At the ML-r²SCAN+rVV10 level, a neutral missing Mo atom in hexagonal Ir3MoSe8 in P-6m2 (Mo-rich regime) shows an energy of formation of 5.1 eV.